Estimates for ideal, clean interfaces

formula, method, remark, result
orthorhombic PtGeSe (010)/orthorhombic CaH₂ (011) junction, surrogate r2SCAN+rVV10, -, work of separation per unit area 0.8 J m-2
P63/mmc MoTe2(0001) on P63mc CdS(10-10), surrogate r2SCAN+rVV10, -, work of separation per unit area 0.3 J m-2
Fm-3m Al(111) on C2/c LaNbO4(110), surrogate r2SCAN+rVV10, this method failed a lab check: work of separation, work of separation per unit area 0.8 J m-2
cubic Fe (110)/fcc Pb (111) junction, surrogate r2SCAN+rVV10, -, work of separation per unit area 2.4 J m-2
Fddd RuAl2(111) on Fm-3m SrTe(100), surrogate r2SCAN+rVV10, -, work of separation per unit area 0.7 J m-2
tetragonal MnGa (001)/rhombohedral KLaS₂ (10-14) junction, surrogate r2SCAN+rVV10, this method failed a lab check: work of separation, work of separation per unit area 1 J m-2
orthorhombic CuTe (001)/body-centered tetragonal In (110) junction, surrogate r2SCAN+rVV10, -, work of separation per unit area 0.4 J m-2
rock-salt LiF (100)/rhombohedral NaLuS₂ (10-14) junction, surrogate r2SCAN+rVV10, -, work of separation per unit area 0.5 J m-2
cubic LaPb₃ (100)/tetragonal Ti₃Ge (110) junction, surrogate r2SCAN+rVV10, -, work of separation per unit area 2 J m-2
tetragonal Cu₂ZnSnSe₄ (100)/hexagonal CuScO₂ (11-22) junction, surrogate r2SCAN+rVV10, -, work of separation per unit area 1.4 J m-2
Im-3m Mo(110) on R-3m PtCoO2(0001), surrogate r2SCAN+rVV10, -, work of separation per unit area 6.9 J m-2
hexagonal YCu₅ (0001)/hexagonal Ti (0001) junction, surrogate r2SCAN+rVV10, -, work of separation per unit area 4.2 J m-2
tetragonal Pd₄S (100)/trigonal AlPO₄ (10-10) junction, surrogate r2SCAN+rVV10, this method failed a lab check: work of separation, work of separation per unit area 1 J m-2
trigonal Sb₂Te (0001)/hexagonal Ti (0001) junction, surrogate r2SCAN+rVV10, -, work of separation per unit area 2 J m-2
hexagonal Hf (10-10)/tetragonal SnO₂ (110) junction, surrogate r2SCAN+rVV10, this method failed a lab check: work of separation, work of separation per unit area 3.7 J m-2
Zr (0001)/TiAl-terminated Ti₃AlC (111) (antiperovskite type), surrogate r2SCAN+rVV10, "this method has passed no lab check, and failed one on pairs that react", interface separation energy 3.8 J m-2
Fd-3m YIr2(110) on P63/mmc Sr(0001), surrogate r2SCAN+rVV10, -, work of separation per unit area 2.7 J m-2
tetragonal BaZrN₂ (001)/hexagonal KSnAs (10-10) junction, surrogate r2SCAN+rVV10, -, work of separation per unit area 0.9 J m-2
Nb (110)/B-terminated HfB₂ (0001) (aluminium diboride type), surrogate r2SCAN+rVV10, "this method has passed no lab check, and failed one on pairs that react", interface separation energy 6.9 J m-2
cubic BP (100)/tetragonal ZnP₂ (001) junction, surrogate r2SCAN+rVV10, -, work of separation per unit area 1.6 J m-2
tetragonal FePd (101)/tetragonal HfH₂ (101) junction, surrogate r2SCAN+rVV10, -, work of separation per unit area 2.9 J m-2
Fm-3m LaH2(110) on I4/mmm Y2BiO2(101), surrogate r2SCAN+rVV10, -, work of separation per unit area 1.4 J m-2
tetragonal CrO₂ (100)/WC-type MoP (10-10) junction, surrogate r2SCAN+rVV10, -, work of separation per unit area 2 J m-2
cubic ZnSe (110)/orthorhombic Sc₂Te₃ (001) junction, surrogate r2SCAN+rVV10, -, work of separation per unit area 0.9 J m-2